Surrogate-model predictions

ML-predicted r2SCAN+rVV10 predicts that I4/mmm In(101) on P-3m1 Mg3Sb2(01-11) (remark: this method failed a lab check: work of separation) has an ideal work of separation (W_sep) of 0.65 J/m2. ML-predicted r2SCAN+rVV10 gives rhombohedral GeSb2Te4(0001) on chalcopyrite CaGeN2(110) an ideal work of separation (W_sep) of 0.41 J/m2. ML-predicted r2SCAN+rVV10 predicts that monoclinic Ni5Ge3(100) on AuCu3-type TmIn3(100) has an ideal work of separation (W_sep) of 3.03 J/m2. ML-predicted r2SCAN+rVV10 predicts that orthorhombic Ir3Si4(100) on tetragonal Ta2B(101) has an ideal work of separation (W_sep) of 4.92 J/m2. ML-predicted r2SCAN+rVV10 predicts that hexagonal YB2(10-11) on monoclinic Ir4Si5(001) has an ideal work of separation (W_sep) of 3.2 J/m2. ML-predicted r2SCAN+rVV10 gives cubic NdSe(100) on anti-ThCr2Si2-type Gd2BiO2(001) an ideal work of separation (W_sep) of 1.76 J/m2. ML-predicted r2SCAN+rVV10 gives fcc Cu(110) on hexagonal Mo2GaC(0001) an ideal work of separation (W_sep) of 4.16 J/m2. ML-predicted r2SCAN+rVV10 predicts that α-Al(110) on tetragonal Sn(101) has an ideal work of separation (W_sep) of 1.28 J/m2.